| formula | symmetry | system | functional | remark | result |
|---|---|---|---|---|---|
| CaMg2Rh | Pnma, no. 62 | - | ML-r²SCAN | - | formation energy -0.37 eV/atom |
| AgSn2AlS4 | I-42m, no. 121 | (1 1 0) face | ML-r²SCAN | - | ionization energy 5.27 eV |
| a-Si-Pb-Ti-O (cation ratio Si:Pb:Ti = 75:16:9) | - | - | ML-r²SCAN+rVV10 | a learned potential made the glass | density 3.30 g/cm³ |
| Y12MgPd5 | Immm, no. 71 | - | ML-r²SCAN | - | plasma frequency 1.55 eV |